Estimates for ideal, clean interfaces

compound; theory; remark; work of separation [J/m²]
Nb (100) (Im-3m) on top of Li (100) (Im-3m); ML-predicted r²SCAN+rVV10; -; 1.65
ZrH2 (112) (I4/mmm) on top of TaO2 (100) (P42/mnm); ML-predicted r²SCAN+rVV10; -; 1.78
LaZn5 (11-21) (P6/mmm) on top of Rh (100) (Fm-3m); ML-predicted r²SCAN+rVV10; -; 4.21
LaMg2 (100) (Fd-3m) on top of CoSi2 (111) (Fm-3m); ML-predicted r²SCAN+rVV10; -; 2.77
B-ended ScB2 (11−21) with a Ba (110) overlayer; ML-predicted r²SCAN+rVV10; this method has passed no lab check, and failed one on pairs that react; 2.31
NbRu (110) (P4/mmm) on top of TaB (111) (Cmcm); ML-predicted r²SCAN+rVV10; -; 5.42
Ra (110) (Im-3m) on top of W (110) (Im-3m); ML-predicted r²SCAN+rVV10; -; 1.92
Y3Ge5 (001) (Fdd2) on top of ScRh3 (100) (Pm-3m); ML-predicted r²SCAN+rVV10; -; 4.9
R-3m RbLuSe2(0001) on I4/mmm Pr2O2Te(101); ML-predicted r²SCAN+rVV10; -; 0.7
P42/mnm IrO2(100) on P4/nmm HfSiS(001); ML-predicted r²SCAN+rVV10; -; 1.54
Si3N4 (10-10) (P63/m) on top of LiNbO2 (0001) (P63/mmc); ML-predicted r²SCAN+rVV10; -; 2.08
Fd-3m Ge(110) on Pnma GdScO3(100); ML-predicted r²SCAN+rVV10; -; 1.33